Task: estimate the ML-r2SCAN+rVV10 with HSE06 band edges result for the rock salt-type BaO(110)–TiN(001) interface.
Answer: electron barrier -0.1 eV

Q: What does ML-DFT-r2SCAN give for La5Ag3Pd4Se16 [R3m]?
A: The shear modulus is 17 GPa.

Task: estimate the ML-r2SCAN+rVV10 result for amorphous La79Al21 oxide (remark: a learned potential made the glass).
Answer: Young's modulus 83 GPa

Task: estimate the ML-DFT-HSE06 result for the (010) surface of C6H18N8O6S2 [P-1] (from the bulk band edges).
Answer: ionization potential 6.3 eV